## orthorhombic SnS in Imm2, orthorhombic
ML-r2SCAN and r2SCAN+rVV10 results
electronic permittivity: 10.7

## CsBi5Te8 in C2/m
ML-HSE results
estimated band gap: 0.94 eV

## orthorhombic Mg7Zn5Hg9Pb9Au2 in Pmmm, orthorhombic
ML-r²SCAN results
shear modulus: 10.6 GPa

## amorphous Sn41Si25Co22In12 oxide
ML-r2SCAN+rVV10 results
remark: a learned potential made the glass
formation energy: -2.07 eV/atom

## Ge0.84375Si0.15625/Ge0.53125Si0.46875 heterojunction (substrate: InP(001))
ML-HSE06 with spin–orbit coupling results
remark: this method failed a lab check
electron barrier from the first layer into the second: -0.16 eV

## rhombohedral Cs3NdO3 in R-3, rhombohedral, F_{O}
ML-r2SCAN with HSE06 band edges results
remark: further charges may be stable; 4f levels left out
transition level above valence band (+1/0): 3.14 eV

## (1 2 1) orthorhombic Cs3PO4 surface in Pnma, orthorhombic
ML-r²SCAN results
ionization energy: 3.62 eV

## orthorhombic Zn3GaN3 in Cmc21, orthorhombic
ML-r²SCAN results
hole mass: 1.02 m_e

## cubic Zr3In2Tc7Ni15 in Im-3m, cubic
ML-r²SCAN results
bulk modulus: 215 GPa

## TlSbTe2(0001) (R-3m) on an In4Sn3O12(001) (P-1) substrate
ML-r2SCAN+rVV10 results
remark: this method failed a lab check
work of separation: 0.61 J/m²

## cubic Nd7DySe8 in Fm-3m, cubic
ML-r2SCAN+rVV10 results
plasma frequency: 5.39 eV

## F-43m GaP(110) on P21/c Bi2O3(010)
ML-r2SCAN+rVV10 with HSE06 band edges results
valence offset (film less substrate): 1.16 eV

## rhombohedral Cs4H2S in R-3, rhombohedral
ML-r2SCAN+rVV10 results
estimated band gap: 2.71 eV

## Sc3TcSi3 in Pnma, neutral Si vacancy, Si-rich
ML-r²SCAN results
formation energy: 2.85 eV

## orthorhombic Zn4In5Ni15Pd6Rh18 in Cmmm, orthorhombic
ML-r²SCAN results
formation energy: -0.16 eV per atom

## (1 1 0) tetragonal CuAuGa2Te2Se2 surface in P42, tetragonal
ML-r2SCAN+rVV10 results
surface energy: 0.41 J/m²

## GaSb(100) (F-43m) on a Bi2Ru2O7(100) (Fd-3m) substrate
ML-r2SCAN+rVV10 results
remark: this method failed a lab check
work of separation: 1.59 J/m²

## rhombohedral AlCd3In2Ga2Ni4Se18 in R3, rhombohedral
ML-r²SCAN results
formation energy: -0.52 eV per atom

## Hf0.6Al0.28Si0.12O1.86 glass
ML-r2SCAN+rVV10 results
remark: a learned potential made the glass
Young's modulus: 141 GPa

## Li-terminated LiAlO2(101) (γ-LiAlO2 type) covered by Rh(001)
ML-r2SCAN+rVV10 with HSE06 band edges results
electron barrier: 2.84 eV

## Hf0.69Al0.17Ti0.14O1.915 glass
ML-r2SCAN with HSE06's shift results
remark: a learned potential made the glass; this method failed a lab check
estimated Tauc gap: 4.33 eV

## orthorhombic Zr2ZnIn6Ga3Co6 in Pmmn, orthorhombic
ML-r²SCAN results
formation energy: -0.17 eV per atom

## bilayer ScAsS4
ML-r2SCAN+rVV10 results
remark: this method failed a lab check
work of separation: 0.239 J/m²

## orthorhombic MgZrO3 in Pnma, orthorhombic, Zr_{i}
ML-DD-RSH-CAM results
remark: further charges may be stable
transition level above valence band (+1/0): 6.18 eV